Predictions of a model fitted to DFT for real and hypothetical materials.

* Zn3Cr5Si4O6C10 [R3m], (11-20) surface: ML-GGA-PBEsol valence band maximum below the vacuum level 4.91 eV
* Ag2SiSe3 [Pnma], (010) surface: ML-r2SCAN meta-GGA valence band maximum below the vacuum level 5.51 eV
* BeGeAs2 [Pmc21], (100) surface: ML-r2SCAN meta-GGA valence band maximum below the vacuum level 5.17 eV
* ZrSiO4(100) slab [Cmcm]: ML-r2SCAN meta-GGA valence band maximum below the vacuum level 7.65 eV
* EuMnOSe(010) slab [Cmc2_1]: ML-r²SCAN+rVV10 valence band maximum below the vacuum level 2.93 eV
* Gd3ScTa12O36 [Cm], (110) surface: ML-r2SCAN meta-GGA valence band maximum below the vacuum level 7.04 eV
* Ca3PbV2Si3O15(010) slab [C2/c]: ML-r2SCAN meta-GGA valence band maximum below the vacuum level 6.46 eV
* NaLiS(10-11) slab [P6_3/mmc]: ML-r²SCAN+rVV10 valence band maximum below the vacuum level 4.02 eV
* Ag5AlS4(211) slab [P-42_1m]: ML-r2SCAN meta-GGA valence band maximum below the vacuum level 5.69 eV
* SrNbVO6 [Cm], (010) surface: ML-r2SCAN meta-GGA valence band maximum below the vacuum level 6.95 eV
* KNa2AsS4(101) slab [I-42m]: ML-r2SCAN meta-GGA valence band maximum below the vacuum level 4.65 eV
* Cu2PbGeS4 [Ama2], (100) surface: ML-r2SCAN meta-GGA valence band maximum below the vacuum level 4.81 eV
* SbSe2I2(001) slab [C2/m]: ML-r²SCAN+rVV10 valence band maximum below the vacuum level 5.82 eV
* CNBr(110) slab [Pmmn]: ML-r²SCAN+rVV10 valence band maximum below the vacuum level 7.53 eV
* ThTiTe3O11(10-1) slab [Pc]: ML-r2SCAN meta-GGA valence band maximum below the vacuum level 6.34 eV
* Zn3CdV4F16 [Immm], (100) surface: ML-r²SCAN+U valence band maximum below the vacuum level 4.65 eV